The numbers that follow are not calculations or measurements: all are machine-learned estimates of what the specified method would give. Some random noise has been added.

For diamond cubic Si (Fd3̄m, cubic) containing a single Ta interstitial attached to a vacant site bordered by three S in substitutional positions, estimated HSE06 gives the interstitial trapping energy (energy before capture minus energy after, neutral charge states throughout) as about 1.49 eV.
[estimated HSE06] The Eb (neutral defects, positive means attraction) for interstitial Mo next to interstitial Zr in diamond-cubic Ge (Fd-3m) is 1.2 eV.
For reference, the estimated HSE06 pair binding energy for neutral defects (isolated defects minus complex) for Mg on Si's site next to interstitial Au in zinc-blende SiGe (F-43m, an ordered alloy) is 1.6 eV.
Estimated HSE06 | Nb<sub>Ge</sub>-Cr<sub>Ge</sub> in α-germanium | binding energy (positive if they attract) (between neutral defects) | 2.1 eV
If you need the binding energy (positive if they attract) (between neutral defects) for interstitial Ti neighboring a Ga substitutional in silicon-I, estimated HSE06 gives about 1.7 eV.
We report the estimated HSE06 pair binding energy (energy cost of separating the pair) for neutral defects for the complex formed by a Nb interstitial and a substitutional Zr dopant (Nbᵢ–Zr_Ge) in Ge (germanium) as 1.8 eV.
Estimated HSE06 | the H interstitial held at a complex of one vacancy and four In on adjoining lattice sites in diamond-cubic germanium (Fd-3m, no. 227) | trap binding energy (last interstitial only, all species neutral, positive if trapped) | 1.0 eV
The estimated HSE06 value of the E_bind for neutral defects (positive = bound) for the titanium–sodium complex (Ti_Ge–Na_i) in germanium is 0.6 eV.
Using estimated HSE06, we find that the binding energy (positive = bound) for neutral defects for the H_{Si}-Ba_{Si} associate in diamond cubic elemental silicon is about 2.89 eV.
For an interstitial vanadium atom held at a complex of one vacancy and four Sb on adjoining lattice sites in diamond-cubic germanium (Fd-3m, No. 227), estimated HSE06 gives the sequential binding energy (energy with which the preformed neutral cluster holds one further neutral interstitial) as 1.3 eV.
The E_bind (neutral pair from neutral constituents, energy cost of separating the pair) that estimated HSE06 assigns to the Zn_i-Re_Si complex in silicon (Si) is 2.96 eV.
The short answer is that the estimated HSE06 binding energy (positive if they attract) (between neutral defects) for the vacancy adjacent to an interstitial silver atom in diamond cubic silicon is about 4.0 eV.
Turning to the complex formed when the Zn interstitial joins a monovacancy with one P substituted in its first shell in α-germanium, the estimated HSE06 trapping energy (energy released when the neutral cluster binds one more neutral interstitial) amounts to 4.7 eV.
In this work, the binding energy (positive if they attract) (between neutral defects) for the O–Sb complex (O_Si–Sb_Si) in zinc-blende Si0.5Ge0.5 (chemically ordered alloy) at the estimated HSE06 level is 0.5 eV.
The estimated HSE06 binding energy (energy released on pairing) for neutral defects for the Zn-Pd pair (Zn_i–Pd_Si) in zinc-blende Si0.5Ge0.5 (ordered alloy structure) is about 2.09 eV.
Method: estimated HSE06; property: binding energy of the complex (> 0 is attractive) for neutral pair from neutral constituents; structure: a Hf interstitial neighboring a Ta interstitial (Hfᵢ–Taᵢ) in diamond cubic elemental silicon; value: 1.13 eV.
Property: attachment energy (one extra neutral interstitial joining a neutral cluster, positive if bound); system: Ta at an interstitial site added to a complex of one vacancy and two Ge on adjoining lattice sites in Si (elemental silicon); estimated HSE06 value: about 2.9 eV.
At the estimated HSE06 level, the association energy (neutral defects, energy cost of separating the pair) for interstitial Fe next to interstitial vanadium in diamond-cubic Ge (Fd-3m) is about 2.1 eV.
